Formula & Theory & Remark & Predicted optical band gap (Tauc) [eV] \\
\hline
amorphous Al2O3-MgO-SiO2 (32.5 mol% Al2O3 and 25.2 mol% SiO2, balance MgO) & ML-r2SCAN with HSE06's shift & a learned potential made the glass; this method failed a lab check & 5.44 \\
amorphous Si0.87Al0.07Ca0.06O1.39N0.35 & ML-r2SCAN with HSE06's shift & a learned potential made the glass; this method failed a lab check & 5.87 \\
amorphous Al0.72Hf0.17Si0.11O1.04N0.4 & ML-r2SCAN with HSE06's shift & a learned potential made the glass; this method failed a lab check & 4.59 \\
amorphous Al0.51Si0.3Y0.12B0.07O1.3N0.23 & ML-r2SCAN with HSE06's shift & a learned potential made the glass; this method failed a lab check & 5.47 \\
amorphous Hf49Zr29La22 oxide & ML-r2SCAN with HSE06's shift & a learned potential made the glass; this method failed a lab check & 5.31 \\
amorphous Al36Zr35Ta29 oxide & ML-r2SCAN with HSE06's shift & a learned potential made the glass; this method failed a lab check & 4.97 \\
amorphous Lu2O3/Al2O3-doped HfO2 (10.3 mol% Lu2O3 and 4.6 mol% Al2O3) & ML-r2SCAN with HSE06's shift & a learned potential made the glass; this method failed a lab check & 5.52 \\
amorphous Bi0.68Al0.32O1.5 & ML-r2SCAN with HSE06's shift & a learned potential made the glass; this method failed a lab check & 3.31 \\
amorphous Ca0.42Si0.39B0.19O1.1N0.26 & ML-r2SCAN with HSE06's shift & a learned potential made the glass; this method failed a lab check & 5.48 \\
amorphous B45Al36Ca19 oxide & ML-r2SCAN with HSE06's shift & a learned potential made the glass; this method failed a lab check & 6.65 \\
amorphous Te53Ge27As20 & ML-r2SCAN with HSE06's shift & a learned potential made the glass; this method failed a lab check & 0.60 \\
amorphous Se70In17Te13 & ML-r2SCAN with HSE06's shift & a learned potential made the glass; this method failed a lab check & 1.04 \\
amorphous Y0.95Al0.05O1.5 & ML-r2SCAN with HSE06's shift & a learned potential made the glass; this method failed a lab check & 5.22 \\
amorphous Ta43As38Ag19 & ML-r2SCAN with HSE06's shift & a learned potential made the glass; this method failed a lab check & 2.08 \\
amorphous Zr72Hf18La10 oxide & ML-r2SCAN with HSE06's shift & a learned potential made the glass; this method failed a lab check & 5.16 \\
amorphous Se88Ag12 & ML-r2SCAN with HSE06's shift & a learned potential made the glass; this method failed a lab check & 0.91 \\
amorphous Mo54Si21Hf16Ti9 oxide & ML-r2SCAN with HSE06's shift & a learned potential made the glass; this method failed a lab check & 4.12 \\
amorphous Si0.82Al0.16Ca0.02O0.85N0.7 & ML-r2SCAN with HSE06's shift & a learned potential made the glass; this method failed a lab check & 5.29 \\
amorphous Ge62Se38 & ML-r2SCAN with HSE06's shift & a learned potential made the glass; this method failed a lab check & 0.55 \\
amorphous B0.54Zn0.46O0.51N0.51 & ML-r2SCAN with HSE06's shift & a learned potential made the glass; this method failed a lab check & 3.67 \\
amorphous As60Al29Te11 & ML-r2SCAN with HSE06's shift & a learned potential made the glass; this method failed a lab check & 1.43 \\
amorphous Al2O3-ZrO2-HfO2 (31.6 mol% ZrO2 and 18 mol% HfO2, balance Al2O3) & ML-r2SCAN with HSE06's shift & a learned potential made the glass; this method failed a lab check & 5.57 \\
amorphous Hf0.44Al0.39Zr0.17O0.52N0.85 & ML-r2SCAN with HSE06's shift & a learned potential made the glass; this method failed a lab check & 3.27 \\
amorphous W40B35Ti25 oxide & ML-r2SCAN with HSE06's shift & a learned potential made the glass; this method failed a lab check & 4.18 \\
amorphous Se77Zn17Ge6 & ML-r2SCAN with HSE06's shift & a learned potential made the glass; this method failed a lab check & 1.47 \\
amorphous Ni84Si13P3 oxide & ML-r2SCAN with HSE06's shift & a learned potential made the glass; this method failed a lab check & 4.26 \\
amorphous Se37Si32As31 & ML-r2SCAN with HSE06's shift & a learned potential made the glass; this method failed a lab check & 1.78 \\
amorphous Nb2O5-doped GeO2 (15.6 mol% Nb2O5) & ML-r2SCAN with HSE06's shift & a learned potential made the glass; this method failed a lab check & 4.81 \\
amorphous Fe72Hf25In3 oxide & ML-r2SCAN with HSE06's shift & a learned potential made the glass; this method failed a lab check & 3.98 \\
amorphous Te54Ge37W9 & ML-r2SCAN with HSE06's shift & a learned potential made the glass; this method failed a lab check & 0.56 \\
amorphous Ge32As26Zr25Se17 & ML-r2SCAN with HSE06's shift & a learned potential made the glass; this method failed a lab check & 1.42 \\
amorphous PbO-doped SiO2 (24 mol% PbO) & ML-r2SCAN with HSE06's shift & a learned potential made the glass; this method failed a lab check & 4.71 \\